Formula & Functional & Remark & ε(0) \\
\hline
Lu57Sn13S30 glass & ML-r2SCAN meta-GGA & a learned potential made the glass & 17.0 \\